{"formula": "a-Ta0.8Zr0.2O2.4/single-layer WSe2 interface", "xc": "ML-r²SCAN with hybrid band edges", "remark": "a learned potential made the glass; this method failed a lab check", "electron barrier [eV]": 0.4}
{"formula": "tetragonal Ga2SiTe", "sg": "I-42d", "case": "silicon on the tellurium site", "xc": "ML-r²SCAN+rVV10 with HSE06 band edges", "remark": "further charges may be stable", "transition level above valence band (0/-1) [eV]": 0.0}